Predictions of a model fitted to DFT for materials that may not exist (not first-principles results)

Hf3PdPt2In3 (P-62m, No. 189)
functional: ML-r²SCAN
hydrostatic bulk modulus: 153 GPa

Mg2Au3Zn (R-3m)
functional: ML-r²SCAN
interband ε2 (0.5 eV): 68

Ba2MgRu4Ge4 (Cmcm, No. 63)
functional: ML-r²SCAN
highest plasma frequency: 2.55 eV

SrBi2O4(100) [C2/m]/PtSn(10-10) [P6_3/mmc]
functional: ML-r²SCAN+rVV10
shortest distance across: 2.19 Å

Zn3Al2Se6 (R3, No. 146), temperature: 300 K
functional: ML-r²SCAN
isochoric heat capacity: 1.59 MJ/(m³ K)

Pt(111)/rutile-type SiO2(110)
functional: ML-r²SCAN+rVV10
remark: this method failed a lab check
contact angle: 124 degrees

Ti4AlN (Cmcm)
functional: ML-r²SCAN
cohesive energy: 5.39 eV/atom

AlZrO2N (Pna2_1, No. 33)
functional: ML-r²SCAN
density: 4.94 g/cm³